compound, functional, remark, valence band offset of the film with respect to the substrate [eV]
film of cubic RbBr (110) on hexagonal BaTiSi₃O₉ (0001), ML-r2SCAN+rVV10 with HSE06 band edges, -, 0.63
film of rhombohedral TlBiTe₂ (0001) on cubic Dy₂O₃ (110), ML-r2SCAN+rVV10 with HSE06 band edges, 4f levels left out, 2.33
film of cubic GaSb (110) on orthorhombic Sr₂SnS₄ (100), ML-r2SCAN+rVV10 with HSE06 band edges, -, 2.25
film of rhombohedral KNdTe₂ (101̄4) on monoclinic In₂Si₂O₇ (010), ML-r2SCAN+rVV10 with HSE06 band edges, 4f levels left out, 3.25
film of trigonal PtS₂ (0001) on tetragonal SnO₂ (100), ML-r2SCAN+rVV10 with HSE06 band edges, -, 2.83
film of tetragonal BaHCl (101) on cubic SrTiO₃ (100), ML-r2SCAN+rVV10 with HSE06 band edges, -, 0.73
film of rhombohedral ZnPdF₆ (011̄2) on rhombohedral Ga₂O₃ (0001), ML-r2SCAN+rVV10 with HSE06 band edges, -, -2.31
"film of hexagonal GaS (0001) on tetragonal CuGaS₂ (101), lattice match 2", ML-r2SCAN+rVV10 with HSE06 band edges, -, -0.57
P3121 AlPO4(10-10) on Pm-3m BaSnO3(110), ML-r2SCAN+rVV10 with HSE06 band edges, -, -2.37
film of rhombohedral RbYS₂ (0001) on tetragonal AlInAs₂ (001) [zincblende (100)], ML-r2SCAN+rVV10 with HSE06 band edges, -, -0.66
P-3m1 MgBr2(0001) on Pbca HfO2(011), ML-r2SCAN+rVV10 with HSE06 band edges, -, -0.84
film of trigonal La₂O₂Se (011̄1) on tetragonal CuAlSe₂ (110), ML-r2SCAN+rVV10 with HSE06 band edges, -, -0.55
film of cubic AlSb (110) on monoclinic BiVO₄ (111̄), ML-r2SCAN+rVV10 with HSE06 band edges, -, 2.50
P-6c2 BaTiSi3O9(0001) on I4/mmm Bi2O2Te(112), ML-r2SCAN+rVV10 with HSE06 band edges, -, -2.85
film of orthorhombic SrV₂O₆ (001) on rhombohedral NdAlO₃ (101̄4), ML-r2SCAN+rVV10 with HSE06 band edges, 4f levels left out, -0.59
film of cubic Cu₃VSe₄ (110) on cubic GaAs (110), ML-r2SCAN+rVV10 with HSE06 band edges, -, -0.12